SiO₂/HfO₂ (amorphous, oxide dipole layer with Zr/Sm = 75/25) | ML-DFT-r2SCAN (remark: a learned potential made the glass; this method failed a lab check; the HfO2 is largely crystalline) | Vth shift -0.192 V
SiO₂/HfO₂ (amorphous, oxide dipole layer with Tb/Ga = 75/25) | ML-DFT-r2SCAN (remark: a learned potential made the glass; this method failed a lab check; the HfO2 is largely crystalline) | Vth shift -0.321 V
SiO₂/HfO₂ (amorphous, oxide dipole layer with Ag/Tc = 50/50) | ML-DFT-r2SCAN (remark: a learned potential made the glass; this method failed a lab check; the HfO2 is largely crystalline) | Vth shift -0.639 V
amorphous SiO₂–HfO₂ dielectric stack whose Ge–W–O interlayer contains 10.9×10¹⁴ cations per square centimetre (50% Ge and 50% W) | ML-DFT-r2SCAN (remark: a learned potential made the glass; this method failed a lab check; the HfO2 is largely crystalline) | Vth shift -0.198 V
SiO₂/HfO₂ (amorphous, oxide dipole layer with B/Ti = 75/25) | ML-DFT-r2SCAN (remark: a learned potential made the glass; this method failed a lab check; the HfO2 is largely crystalline) | Vth shift -0.097 V
SiO₂/HfO₂ (amorphous, oxide dipole layer with Tm/Ge = 50/50) | ML-DFT-r2SCAN (remark: a learned potential made the glass; this method failed a lab check; the HfO2 is largely crystalline) | Vth shift -0.129 V
SiO₂/HfO₂ (amorphous, oxide dipole layer with In/Ba = 75/25) | ML-DFT-r2SCAN (remark: a learned potential made the glass; this method failed a lab check; the HfO2 is largely crystalline) | Vth shift -0.603 V
SiO₂/HfO₂ (amorphous, oxide dipole layer with Na/Ga = 50/50) | ML-DFT-r2SCAN (remark: a learned potential made the glass; this method failed a lab check; the HfO2 is largely crystalline) | Vth shift -0.862 V